Estimated by a model fitted to DFT

With surrogate HSE06, we obtain for the (P_{Ge}–C_{Ge}) defect complex in quartz-type GeO2 (remark: shallow levels aren't counted) a (+/−) transition level above the valence band of 4.88 eV. With ML-predicted HSE06, we obtain for the (H_{i}–Ca_{W}) defect complex in 2H-WSe2 (P6_3/mmc) (remark: shallow levels aren't counted) a (0/−) acceptor level above the valence band of 0.3 eV.